- La2RuCN2 (#71): ML-r2SCAN electron-phonon resistivity at 300 K 39.8 μΩ cm
- amorphous Al0.32Si0.26Ta0.24Mg0.18Ox: ML-r2SCAN (remark: a learned potential made the glass) predicted band gap including tail states 3.96 eV